Surrogate-model predictions

La2O2S (01-11) (P-3m1) on top of RbTbS2 (10-11) (R-3m) by ML-estimated r2SCAN+rVV10 -> work of separation 0.76 J/m²
Cmc21 Bi2SiO5(110) on I-42d CuInS2(103) by ML-estimated r2SCAN+rVV10 -> work of separation 0.44 J/m²
AlP (110) (F-43m) on top of CsO (011) (Immm) by ML-estimated r2SCAN+rVV10 -> work of separation 0.32 J/m²
Ti (0001) in contact with ZnTiO3 (0001) by ML-estimated r2SCAN+rVV10 (remark: this method failed a lab check: a work of adhesion's change between two substrates) -> work of separation 2.41 J/m²
TiAl (101) in contact with RuSi (110) by ML-estimated r2SCAN+rVV10 (remark: this method has passed no lab check, and failed one on pairs that react) -> work of separation 3.67 J/m²
Nb (110) (Im-3m) on top of ZrTe3 (001) (P21/m) by ML-estimated r2SCAN+rVV10 -> work of separation 2.02 J/m²
CaSnO3 (0001) (R-3) on top of MgB9N (0001) (R-3m) by ML-estimated r2SCAN+rVV10 -> work of separation 0.94 J/m²
P63/mmc ZrNi3(10-10) on P6/mmm MgB2(10-11) by ML-estimated r2SCAN+rVV10 -> work of separation 3.78 J/m²
FeCo (110) (Pm-3m) on top of V2AlC (0001) (P63/mmc) by ML-estimated r2SCAN+rVV10 -> work of separation 5.32 J/m²
ZrOS (110) (P213) on top of KTaO3 (110) (Pm-3m) by ML-estimated r2SCAN+rVV10 -> work of separation 1.36 J/m²
HfB12 (110) (Fm-3m) on top of GdAlO3 (001) (Pnma) by ML-estimated r2SCAN+rVV10 (remark: this method failed a lab check: work of separation) -> work of separation 2.93 J/m²
Pm-3m LaPb3(111) on R-3m KSmS2(0001) by ML-estimated r2SCAN+rVV10 (remark: this method failed a lab check: work of separation) -> work of separation 0.26 J/m²
Sr (001) in contact with HfGeO4 (112) by ML-estimated r2SCAN+rVV10 (remark: this method failed a lab check: a work of adhesion's change between two substrates) -> work of separation 2.36 J/m²
RhSi (100) (P213) on top of KLaTe2 (10-14) (R-3m) by ML-estimated r2SCAN+rVV10 (remark: this method failed a lab check: work of separation) -> work of separation 1.17 J/m²
Pm-3n Mo3Ge(100) on I-4 ZnGa2Se4(100) by ML-estimated r2SCAN+rVV10 (remark: this method failed a lab check: work of separation) -> work of separation 2.05 J/m²
MoS2 (0001) (P63/mmc) on top of CuInS2 (101) (I-42d) by ML-estimated r2SCAN+rVV10 -> work of separation 0.27 J/m²
HfRu (111) (Pm-3m) on top of Cu (100) (Fm-3m) by ML-estimated r2SCAN+rVV10 -> work of separation 3.59 J/m²
Pt (100) (Fm-3m) on top of TiAl3 (101) (I4/mmm) by ML-estimated r2SCAN+rVV10 -> work of separation 5.25 J/m²
MoGe2 (001) (Pnma) on top of Li2CeP2 (0001) (P-3m1) by ML-estimated r2SCAN+rVV10 (remark: this method failed a lab check: work of separation) -> work of separation 1.53 J/m²
LaMg (110) (Pm-3m) on top of Pd3Sn (111) (Pm-3m) by ML-estimated r2SCAN+rVV10 -> work of separation 2.68 J/m²
Mn2Au (110) (I4/mmm) on top of Tb2O2Te (102) (I4/mmm) by ML-estimated r2SCAN+rVV10 (remark: this method failed a lab check: work of separation) -> work of separation 1.2 J/m²
Bi3Se4 (0001) (R-3m) on top of TaB (001) (Cmcm) by ML-estimated r2SCAN+rVV10 -> work of separation 2.24 J/m²
Cr (110) in contact with diamond-type C (111) by ML-estimated r2SCAN+rVV10 (remark: this method failed its lab check) -> work of separation 2.8 J/m²
Nb4AlC3 (0001) (P63/mmc) on top of HfSi (110) (Pnma) by ML-estimated r2SCAN+rVV10 -> work of separation 3.66 J/m²
TaNi3 (010) (Pmmn) on top of HfC (100) (Fm-3m) by ML-estimated r2SCAN+rVV10 -> work of separation 3.56 J/m²
Ti8C5 (01-12) (R-3m) on top of AgGaSe2 (101) (I-42d) by ML-estimated r2SCAN+rVV10 (remark: this method failed a lab check: work of separation) -> work of separation 2.09 J/m²
P213 RhSi(100) on C2/m CoGe(100) by ML-estimated r2SCAN+rVV10 -> work of separation 2.84 J/m²
LiF (100) (Fm-3m) on top of RbPrSe2 (10-11) (R-3m) by ML-estimated r2SCAN+rVV10 -> work of separation 0.22 J/m²
Sm2O2S (0001) (P-3m1) on top of ZnSiO3 (100) (C2/c) by ML-estimated r2SCAN+rVV10 -> work of separation 1.22 J/m²
MoN (11-20) (P63mc) on top of Nb2AlC (0001) (P63/mmc) by ML-estimated r2SCAN+rVV10 -> work of separation 4.53 J/m²
Fm-3m LuS(100) on Pm-3m SrTiO3(100) by ML-estimated r2SCAN+rVV10 (remark: this method failed a lab check: work of separation) -> work of separation 2.66 J/m²
NbO (100) (Pm-3m) on top of Pt2B (0001) (P63/mmc) by ML-estimated r2SCAN+rVV10 -> work of separation 4.22 J/m²